These calculated values have been blurred a little, so none is exact

| formula | case | method | migration barrier (along [0 0 1]) [eV] |
|---|---|---|---|
| GeO2 | Sn_i(+2), α-quartz | approximate r2SCAN | 0.15 |